Estimated by a model fitted to DFT

Crystal & Theory & Remark & Ideal work of separation [J/m²] \\
\hline
tetragonal TaP (101)/orthorhombic LaYO3 (100) & surrogate r2SCAN+rVV10 & this method failed a lab check: work of separation & 2.1 \\